Approximate values from a learned model for materials that may not exist

ML-r²SCAN, quasi-harmonic to first order run on Fe5O6 [Cmmm] finished: mean linear thermal expansion coefficient at 300 K from r2SCAN = 10.4 10⁻⁶/K